Task: estimate the ML-r2SCAN+rVV10 result for Nd₂Sn₂O₅ (space group Pnma, no. 62) (remark: 4f moments left out).
Answer: net magnetic moment 0.00 μB per atom

Task: estimate the ML-r2SCAN result for Hf2Cu2Hg15 (space group R-3m).
Answer: states at Fermi level 0.37 per eV per atom

Task: estimate the ML-r2SCAN result for Al₂TeF₄ (space group P4₂/n, no. 86).
Answer: predicted least direct gap 2.9 eV

Q: What does ML-r2SCAN+rVV10 give for Si8Cs4N2O2 (space group P21/c)?
A: The isochoric specific heat at 298 K is 0.39 J/(g K).

Task: estimate the ML-r2SCAN + SOC result for KC₄As₃ (space group P-1, no. 2).
Answer: r2SCAN gap with the coupling 1.4 eV

Q: What does ML-r2SCAN+rVV10 shifted to the HSE06 gap give for InGaTe₃ (space group Cm, no. 8)?
A: The direct absorption at 589 nm is 10 per μm.

Q: What does ML-r2SCAN+U+rVV10 give for MnF₄ (space group P2₁/c, no. 14)?
A: The highest longitudinal phonon frequency at gamma is 789 cm-1.

Task: estimate the ML-r2SCAN+rVV10 with HSE06 band edges result for a vacancy on the Sr sublattice in SrAgSbTe₃ (space group Cm, no. 8) (under the most favorable growth conditions for the defect) (remark: further charges may be stable).
Answer: formation energy with Fermi level at valence band top (charge -1) 1.0 eV

Q: What does ML-r2SCAN give for BaSnSi2O6 (space group Cmcm)?
A: The universal anisotropy index is 0.9.

Task: estimate the ML-r2SCAN result for GaB₄As₅ (space group I-4, no. 82).
Answer: electron density of states mass 0.8 m_e

Q: What does ML-r2SCAN give for YNAl₂ (space group P4/mmm, no. 123)?
A: The volume is 16 Å³ per atom.

Task: estimate the ML-r2SCAN shifted to the HSE06 gap result for CaF₃ (space group Pmmn, no. 59).
Answer: Abbe number 9

Task: estimate the ML-r2SCAN+rVV10 shifted to the HSE06 gap result for MoO₂(TeO₃) (space group P2₁/c, no. 14).
Answer: efficiency of an ideal solar cell 0.5 μm thick by direct absorption 0 %

Q: What does ML-r2SCAN+rVV10 give for the (10-14) face of Sr₃YScS₆ (space group R-3c, no. 167)?
A: The tensile surface stress averaged over directions is 0.5 N/m.

Q: What does ML-r2SCAN give for the (100) face of ScZr₂Fe (space group Pnma, no. 62)?
A: The tensile surface stress averaged over directions is 1.1 N/m.

Q: What does ML-r2SCAN+rVV10 and r2SCAN give for Mg₃ZnCd₄Se₄S₄ (space group Cc, no. 9)?
A: The strongest infrared line's intensity is 567 km/mol.

Q: What does ML-r2SCAN+rVV10 shifted to the HSE06 gap give for Tl₂Bi₂NpSe₆ (space group C2/m, no. 12)?
A: The predicted onset above band gap is 0.30 eV.

Task: estimate the ML-r2SCAN result for Li₄InFe₃Ag₄Ru₃ (space group C222, no. 21).
Answer: bulk over shear modulus 2.3

Q: What does ML-r2SCAN give for TlMnAgAs₂ (space group I-4m2, no. 119)?
A: The spin polarisation at Fermi level is 48 %.

Q: What does ML-r2SCAN give for Y₂Ca₈Ir (space group P4/mmm, no. 123)?
A: The permittivity at 633 nm (ε1) is -7.

Task: estimate the ML-r2SCAN result for SrCoZn₃ (space group Pmm2, no. 25).
Answer: resistivity times mean free path 25 ×10⁻¹⁶ Ω m²

Q: What does ML-r2SCAN give for Sr4IrPd4Rh3Au8 (space group Cm)?
A: The wavelength (dip in reflectance) is 510 nm.

Q: What does ML-r2SCAN give for Mg₂Pt₂Ga₃Si (space group P-6, no. 174)?
A: The lowest plasmon is 16 eV.

Q: What does ML-r2SCAN+rVV10 give for hexagonal Ni₃N(0001) on tetragonal CuBSe₂(101), coincidence cell 2?
A: The interface dipole is 0.7 eV.

Task: estimate the ML-r2SCAN+rVV10 and r2SCAN result for AsGeS₃ (space group P-31m, no. 162).
Answer: hole Frohlich coupling 1.9

Q: What does ML-r2SCAN with HSE06's shift give for amorphous IGTO (Sn:In:Ga = 74:14:12) (remark: a learned potential made the glass; this method failed a lab check)?
A: The refractive index at 633 nm is 2.07.

Q: What does ML-r2SCAN give for Sc8Zn2Ge (space group C2/m)?
A: The reflectance (550 nm) is 51 %.

Q: What does ML-PBEsol+U give for Ba2CeIrO6 (space group P-1)?
A: The ionic permittivity is 21.

Q: What does ML-r2SCAN+rVV10 with HSE06 band edges give for Li replacing Mg in MgHg₂S₃ (space group Imm2, no. 44) (under the most favorable growth conditions for the defect) (remark: further charges may be stable)?
A: The formation energy with Fermi level at valence band top (charge -1) is 1.1 eV.

Q: What does ML-r2SCAN give for DyNi₂Nb₂ (space group I4/mmm, no. 139)?
A: The states at Fermi level is 0.7 per eV per atom.

Q: What does ML-r2SCAN give for Sr2ScPd4Al3 (space group P-4m2)?
A: The interband ε2 (0.5 eV) is 85.

Task: estimate the ML-r2SCAN result for Ca₃Sc₉ZnIrO₂₁ (space group Pmm2, no. 25).
Answer: mean field temperature 27 K